crystal; symmetry; functional; remark; result
orthorhombic Ba4AsCl5; Immm; ML-HSEsol; -; static dielectric constant 9.0
In0.0625Ga0.9375N/In0.3125Al0.6875N on GaN(0001); -; ML-HSE06+SOC; this method failed a lab check; valence band offset of In0.0625Ga0.9375N with respect to In0.3125Al0.6875N 0.07 eV